At the ML-r2SCAN level, tetragonal Co13NiIr3 (I4/mcm) shows a r.m.s. Fermi speed of 3.5 ×10⁵ m/s.
At the ML-r²SCAN+rVV10 level, Ca2IrB (R3m) shows a r.m.s. Fermi speed of 5.4 ×10⁵ m/s.
According to ML-r2SCAN, RhCu2Ag (P4/mmm) has a r.m.s. Fermi speed of 4.6 ×10⁵ m/s.
At the ML-r2SCAN level, orthorhombic Sr3Sn10In (Immm) shows a r.m.s. Fermi speed of 7.1 ×10⁵ m/s.
According to ML-r2SCAN, ScNbCu3Ru3Au (P4mm) has a r.m.s. Fermi speed of 4.0 ×10⁵ m/s.
At the ML-r2SCAN level, monoclinic MnGeCu4 (C2/m) shows a r.m.s. Fermi speed of 6.1 ×10⁵ m/s.
According to ML-r2SCAN, monoclinic TbIr2Ge2 (Cm) has a r.m.s. Fermi speed of 4.8 ×10⁵ m/s.
According to ML-r2SCAN, tetragonal Cr7GaCo24Ni7 (I4mm) has a r.m.s. Fermi speed of 2.0 ×10⁵ m/s.
According to ML-r2SCAN, orthorhombic PtCo2Ga5 (Immm) has a r.m.s. Fermi speed of 5.1 ×10⁵ m/s.
At the ML-r2SCAN level, tetragonal La2YIr4Ge3 (P-4m2) shows a r.m.s. Fermi speed of 3.9 ×10⁵ m/s.
According to ML-r2SCAN, Sc3MnN (Imma) has a r.m.s. Fermi speed of 1.8 ×10⁵ m/s.
At the ML-r2SCAN level, hexagonal Ca6Zn3Ga3Ir4 (P63/mmc) shows a r.m.s. Fermi speed of 3.1 ×10⁵ m/s.